# Neural-network predictions for known or invented materials (not calculations)

ML-r2SCAN+rVV10 with HSE06 band edges gives a CeO2 (110) [Fm-3m]/SiO2 (01-11) [P3221] heterostructure, fit 3 a valence-band offset (CeO2 minus SiO2) of 0.68 eV.
an ML model of a dielectric-dependent hybrid+SOC gives the junction between LaInO3 and SrxCa1−xZrO3 (x = 0.5) on Ba0.5Sr0.5HfO3(001) (remark: this method failed a lab check) a valence-band offset (LaInO3 minus Sr0.5Ca0.5ZrO3) of 0.65 eV.
ML-r²SCAN predicts that Y2UPuO8 (Pmmm) has an electron effective mass m* of 3.6 m0.
ML-r²SCAN gives the Fe–Pt antisite pair in ScPt2Fe2 (No. 14) (charge: 0) an E_f (close antisite pair) of 0.67 eV.
ML-r2SCAN+rVV10 predicts that Li3Ca3Ag3I4Br8 (No. 74) has an electron effective mass m* of 0.39 m0.
ML-r2SCAN+rVV10 gives the Sn (110) [I41/amd]/Bi2MgO6 (100) [P42/mnm] interface (remark: this method failed a lab check) a work of separation W_sep of 3.40 J/m².
ML-r2SCAN with hybrid band edges predicts that the ML WSe2/a-Sc0.7Tb0.3O1.5 interface (remark: a learned potential made the glass; this method failed a lab check; 4f levels left out) has a conduction-band offset (Sc0.7Tb0.3O1.5 minus WSe2) of 2.39 eV.
ML-r2SCAN+rVV10 gives amorphous In77Sn14Mg6Ga3 oxide (remark: a learned potential made the glass) a material density of 6.66 g cm⁻³.
ML-HSE06+SOC gives the junction between CdTe and In0.625Al0.375As0.75Sb0.25 on GaSb(001) (remark: this method failed a lab check) a valence-band offset (CdTe minus In0.625Al0.375As0.75Sb0.25) of 0.00 eV.
ML-r²SCAN gives Sc6PtGe2Se3 (No. 12) an unscreened plasma frequency of 2.18 eV.
ML-r2SCAN with HSE06's shift predicts that Bi2O3–SrO–CaO glass (37.9 mol% Bi2O3, 57.9 mol% SrO, 4.1 mol% CaO) (remark: a learned potential made the glass; this method failed a lab check) has an estimated Tauc bandgap E_g of 3.09 eV.
ML-r²SCAN predicts that Cr2SiTe4 (No. 227) has a ħω_p (r²SCAN) of 1.85 eV.
ML-DD-RSH-CAM gives the V_S defect in CsSmS2 (No. 166) (remark: further charges may be stable; 4f levels left out) an E(+1/0) - E_VBM of 3.42 eV.
ML-r2SCAN+rVV10 predicts that amorphous Ge41Se27Te32 (remark: a learned potential made the glass) has a material density of 5.03 g cm⁻³.
ML-HSE06+SOC gives the junction between CdTe and HgxCd1−xTe (x = 0.375) on Hg0.625Zn0.375Te(001) (remark: this method failed a lab check) a conduction-band offset (Hg0.375Cd0.625Te minus CdTe) of -0.47 eV.
ML-r2SCAN with HSE06 band edges gives the Sb_S defect in SrS3 (No. 113) (under the most favorable growth conditions for the defect) (remark: further charges may be stable) a formation energy for E_F in the middle of the band gap of 1.61 eV.